Surrogate-model predictions

crystal & space group & system & method & migration barrier [eV] \\
\hline
SiC & P63mc & Nb interstitial migration, 4H, q = 0 & estimated r2SCAN & 2.29 \\